ML estimates for materials that may not exist

Q: What does an ML model of a dielectric-dependent hybrid+SOC give for K0.5Na0.5NbO3/BaTiO3 on SrZr0.75Hf0.25O3(001) (remark: this method failed a lab check)?
A: The conduction band offset (BaTiO₃ relative to K₀.₅Na₀.₅NbO₃) is 0.3 eV.

Task: estimate the ML model of a dielectric-dependent hybrid+SOC result for the PbSnO₃–SrZrO₃ heterointerface grown on NaNbO₃(001) (remark: this method failed a lab check).
Answer: conduction band offset (SrZrO₃ relative to PbSnO₃) 1.7 eV